According to ML-r²SCAN, hexagonal YZr3N5 [P6_3/mmc] has a ΔE_f of -1.73 eV/atom.

At the ML-r²SCAN level, orthorhombic PbGeF4 [Pbam] shows a ΔE_f of -2.37 eV/atom.

According to ML-r²SCAN, monoclinic RbC4O3N2H4Cl [P2_1/c] has a ΔE_f of -0.76 eV/atom.

According to ML-r²SCAN, cubic ScZr7Rh8 [Pm-3m] has a ΔE_f of -0.82 eV/atom.

According to ML-r2SCAN+rVV10, Ta3Sn2Ir5O25 [P1] has a ΔE_f of -1.60 eV/atom.

According to ML-r²SCAN, Ti2CrGa2Pd3 [P2/m] has a ΔE_f of -0.51 eV/atom.

According to ML-r²SCAN, monoclinic Ca3In12Ag15Ir2Pd [C2] has a ΔE_f of -0.21 eV/atom.

According to ML-r²SCAN, La5Pt2As [I4/mcm] has a ΔE_f of -1.08 eV/atom.

According to ML-r²SCAN, trigonal RbAgOsF6 [P312] has a ΔE_f of -2.04 eV/atom.

According to ML-r²SCAN, cubic La5Ir3Ga2 [I2_13] has a ΔE_f of -0.81 eV/atom.

At the ML-HSE level, triclinic MgSiO2(CO3) [P1] shows a ΔE_f of -2.33 eV/atom.

According to ML-r2SCAN+rVV10, tetragonal AlCl4 [P4_2/mbc] has a ΔE_f of -1.47 eV/atom.

According to ML-r2SCAN+rVV10, trigonal La4Ge2I3 [P-3m1] has a ΔE_f of -1.43 eV/atom.

According to ML-r²SCAN, monoclinic V5HfRh6 [P2_1/c] has a ΔE_f of -0.50 eV/atom.

According to ML-r²SCAN, V3W4Mo4 [C2/m] has a ΔE_f of -0.10 eV/atom.

At the ML-r²SCAN level, SrCuSb2O5 [P-31m] shows a ΔE_f of -1.63 eV/atom.

According to ML-r2SCAN+rVV10, trigonal Cs2RbBi2Br9 [P321] has a ΔE_f of -1.39 eV/atom.

According to ML-r²SCAN, orthorhombic BeSiN2 [Cmc2_1] has a ΔE_f of -1.32 eV/atom.

At the ML-r2SCAN+U level, monoclinic SRe3(PO4)4 [Pm] shows a ΔE_f of -1.99 eV/atom.

According to ML-r2SCAN+rVV10, GeS2 [Cmc21] has a ΔE_f of -0.33 eV/atom.

According to ML-r²SCAN, monoclinic Mg4Ag5Ga2 [C2/m] has a ΔE_f of -0.11 eV/atom.

According to ML-r²SCAN, SrScInGa [F-43m] has a ΔE_f of -0.40 eV/atom.

According to ML-r2SCAN+rVV10, orthorhombic CuZrSbO5 [Cmc2_1] has a ΔE_f of -2.09 eV/atom.

According to ML-r²SCAN, orthorhombic Sr2ZnSiSe5 [Pbca] has a ΔE_f of -1.41 eV/atom.